Calculated results with some random noise added

approximate DFT-HSE06 gives the V_O–Sr_Hf complex in monoclinic HfO₂ (P2₁/c) a binding energy Eb for Fermi energy at mid-gap (positive = bound) of 2.05 eV.